# Surrogate-model predictions for materials that may not exist (not first-principles results)

We ran ML-r2SCAN, quasi-harmonic to first order on Mg₄CdO₅ (I4/m) and found that its mean linear thermal expansion at 300 K by r2SCAN is 11.9 10⁻⁶/K.
When MgSnAs2 (I-42d) is calculated with ML-r2SCAN+rVV10, the mean linear thermal expansion at 300 K is 4.6 ppm/K.
We ran ML-r2SCAN on Hf₃Mg₃N (I4mm) and found that its mean linear thermal expansion at 300 K is 10.1 ppm/K.
We ran ML-r2SCAN+U on Ca2NiWO6 (Fm-3m) and found that its mean linear thermal expansion at 300 K is 10.3 ppm/K.
We ran ML-r2SCAN, quasi-harmonic to first order on LaMgCuIn (F-43m) and found that its mean linear thermal expansion at 300 K by r2SCAN is 19.8 10⁻⁶/K.
We ran ML-r2SCAN on BaY₂PdO₅ (P4/mbm) and found that its mean linear thermal expansion at 300 K is 11.8 ppm/K.
We ran ML-r2SCAN+U on IrTaO₅ (P2/c) and found that its mean linear thermal expansion at 300 K is 4.0 ppm/K.
We ran ML-r2SCAN, quasi-harmonic to first order on Sc₂B₂O (P3̄1m) and found that its mean linear thermal expansion at 300 K by r2SCAN is 7.5 10⁻⁶/K.
We ran ML-r2SCAN, quasi-harmonic to first order on AgCuAsO₄ (I4̄) and found that its mean linear thermal expansion at 300 K by r2SCAN is 9.5 10⁻⁶/K.
We ran ML-r2SCAN on Y3Rh2Ge (Cmcm) and found that its mean linear thermal expansion at 300 K is 11.0 ppm/K.
We ran ML-r2SCAN on Ir₃Cu₅ (C2) and found that its mean linear thermal expansion at 300 K is 10.5 ppm/K.
We ran ML-r2SCAN, quasi-harmonic to first order on Ca2Y2In3Ge6 (P4/m) and found that its mean linear thermal expansion at 300 K by r2SCAN is 16.9 10⁻⁶/K.